These calculated values have been blurred a little, so none is exact.

In approximate DFT (r2SCAN), the interface segregation energy with respect to a bulk-like site in AlAs associated with the AlAs/GaAs(001) heterostructure with an interfacial As atom replaced by Te (1.56×10¹⁴ cm⁻²) is -0.06 eV.
When Pd migration by the vacancy mechanism in Ir (Fm-3m, fcc, on Ir's site, paired with a vacancy of Ir) is treated with approximate DFT (r2SCAN), the E_f^vac is 1.36 eV.
The valence band lineup (AlP₀.₃₇₅Sb₀.₆₂₅ measured from InP) that approximate HSE06 + spin-orbit coupling assigns to the interface of AlSb₀.₆₂₅P₀.₃₇₅ with InP, pseudomorphic on InP(001) is 0.44 eV.
The pair binding energy (neutral defects, positive = bound) that approximate hybrid DFT (HSE06) assigns to C incorporated on the As sublattice adjacent to C incorporated on the As sublattice in cubic GaAs is about -0.8 eV.
System: the interface of Mg₀.₈₁₂₅Cd₀.₁₈₇₅S with ZnTe₀.₆₈₇₅S₀.₃₁₂₅, pseudomorphic on MgS₀.₅Se₀.₅(001); functional: approximate HSE06 + spin-orbit coupling; conduction band lineup (ZnS₀.₃₁₂₅Te₀.₆₈₇₅ measured from Cd₀.₁₈₇₅Mg₀.₈₁₂₅S): about 0.18 eV.
Modelling PtSeS on ZrS2 (remark: this method failed a lab check: barrier for holes) with approximate r2SCAN+rVV10 with HSE06 band edges, one finds that the valence band lineup (ZrS₂ measured from PtSeS) is -0.5 eV.
Evaluating the work of separation for MgAu(110) covered by NiSi(001) with approximate r2SCAN+rVV10 gives 2.16 J m-2.
The approximate r2SCAN+rVV10 with HSE06 band edges data give the valence band lineup (SnO₂ measured from AlGaN₂) for SnO₂(110)/AlGaN₂(010) [wurtzite (10-10)] as about -0.90 eV.
The value we adopt for the approximate r2SCAN+rVV10 with HSE06 band edges conduction band lineup (GeBi₂Te₄ measured from PtSe₂) of the GeBi₂Te₄/PtSe₂ vdW heterojunction is about -0.5 eV.
The approximate r2SCAN (VASP, on a learned potential's structure, coarse mesh) data give the energy of segregation per defect for a Σ17(223) grain boundary in Cu with S for its roomy atom, in a 2-fold cell as about -0.50 eV.
In approximate DFT (r2SCAN), the dopant energy on the Ge lattice site in the second Ge atomic layer from the interface, relative to the primary interface site associated with substitutional B on the Ge site at the GaAs/Ge(001) interface (1.55×10¹⁴ cm⁻²) is about 0.00 eV.
For the antimony dopant replacing silicon at site 1 of atomic plane 4 (coordinated by 4 Si) at the interface between silicon and amorphous Mo₀.₃₃Si₀.₆₇, sample 2, we find the approximate HSE06 + spin-orbit coupling E_seg relative to the bulk to be -0.77 eV.
Using approximate hybrid DFT (HSE06), we find that the pair binding energy (neutral defects, positive = bound) for a H interstitial adjacent to Sn incorporated on the Ga sublattice in monoclinic Ga₂O₃ is about 0.39 eV.
This section concerns the Σ9(114) Mo GB co-doped with O and C at interstitial positions 1 and 2, respectively, and another C replacing the Mo atom with the small local volume, whose energy of segregation per defect in approximate LDA (VASP, on a learned potential's structure) is about -1.89 eV.
In approximate r2SCAN+rVV10 with HSE06 band edges, the valence band lineup (PtTe₂ measured from PdS₂) associated with the PdS₂/PtTe₂ vdW heterojunction (remark: this method failed a lab check: barrier for holes) is 1.19 eV.
For Lu incorporated on the Hf sublattice adjacent to Ba incorporated on the Hf sublattice in monoclinic HfO₂ (P2₁/c) (remark: the host may rearrange around Ba_Hf–Lu_Hf(0); the host may rearrange around Ba_Hf–Lu_Hf(-1)), we find the approximate hybrid DFT (HSE06) trap level E_t − E_v (0/-1) to be 0.53 eV.
